Estimates for ideal, clean interfaces

Formula & Method & Remark & Work of separation [J/m²] \\
\hline
NbFeSb (110) [F-43m] covered by AgInS$_2$ (101) [I-42d] & ML-r²SCAN+rVV10 & - & 1.77 \\
Fm-3m Ca(110) on P6/mmm YGa2(11-20) & ML-r²SCAN+rVV10 & - & 1.86 \\
B$_6$P (10-11) [R-3m] covered by CuAu (001) [P4/mmm] & ML-r²SCAN+rVV10 & this method failed a lab check: work of separation & 2.95 \\
GaSb (110) [F-43m] covered by Mo$_2$GaC (10-10) [P6$_3$/mmc] & ML-r²SCAN+rVV10 & this method failed a lab check: work of separation & 1.01 \\
Pm-3n Cr3Si(100) on I4/mcm Fe2B(001) & ML-r²SCAN+rVV10 & - & 5.09 \\
In(101) on B-ended AlB2(0001) (aluminium diboride structure) & ML-r²SCAN+rVV10 & this method has passed no lab check, and failed one on pairs that react & 1.38 \\
Pm-3m AuZn(110) on I4/m Ti4O5(100) & ML-r²SCAN+rVV10 & - & 2.06 \\
Pd$_{16}$S$_7$ (110) [I-43m] covered by Pd$_3$S (110) [Cmcm] & ML-r²SCAN+rVV10 & - & 2.71 \\
MgPd (111) [Pm-3m] covered by MgB$_2$ (10-11) [P6/mmm] & ML-r²SCAN+rVV10 & - & 2.48 \\
HfTe$_3$ (001) [P2$_1$/m] covered by ScB$_2$ (11-20) [P6/mmm] & ML-r²SCAN+rVV10 & - & 1.15 \\
ZnS (100) [F-43m] covered by PdAs$_2$ (100) [Pa-3] & ML-r²SCAN+rVV10 & this method failed a lab check: work of separation & 0.64 \\
Ga (010) in contact with InTaO$_4$ (010) (wolframite structure) & ML-r²SCAN+rVV10 & this method failed a lab check: a work of adhesion's change between two substrates & 1.31 \\